Machine-learning estimates, not calculations

- Pm-3m PaIr3(110)/Im-3m W(100) stack: estimated r²SCAN+rVV10 W_sep 5.72 J m⁻²
- Fm-3m Au(100)/I4/m Ba2CaWO6(112) stack: estimated r²SCAN+rVV10 (remark: this method failed a lab check: work of separation) W_sep 1.08 J m⁻²
- NiAl(110) bonded to Ti-terminated Ti2AlC(0001): estimated r²SCAN+rVV10 (remark: this method has passed no lab check, and failed one on pairs that react) W_sep 4.23 J m⁻²
- Cmcm HfSi2(001)/Pmn21 Te2SO7(110) stack: estimated r²SCAN+rVV10 (remark: this method failed a lab check: work of separation) W_sep 1.5 J m⁻²
- Fm-3m PtSn2(111)/Fm-3m HfC(100) stack: estimated r²SCAN+rVV10 W_sep 1.08 J m⁻²
- Fm-3m Co(100)/Pnma Ir2Si(100) stack: estimated r²SCAN+rVV10 W_sep 3.96 J m⁻²
- F-43m ScNiSb(110)/R-3m RbNdSe2(10-14) stack: estimated r²SCAN+rVV10 W_sep 0.81 J m⁻²
- Fd-3m MgCu2(110)/R-3m CuAlO2(01-12) stack: estimated r²SCAN+rVV10 (remark: this method failed a lab check: work of separation) W_sep 1.2 J m⁻²